crystal	space group	theory	remark	result
Ni1 Pt1 Te2	R3m, rhombohedral	ML-r2SCAN+rVV10	-	formation energy per atom -0.23 eV per atom
NiTe₂/ML BiOBr junction	-	ML-r2SCAN+rVV10 with HSE06 band edges	this method failed a lab check	Ec − EF at the interface -0.15 eV
AgCuMgGeSe4	I-4	ML-r2SCAN	-	Tr(κL)/3 of the isotopically pure material at room temperature (BTE, r2SCAN functional) 1.52 W/(m K)
Fe2CuNiB2O8	P4/nmm	ML-r2SCAN+U	-	predicted band gap 1.03 eV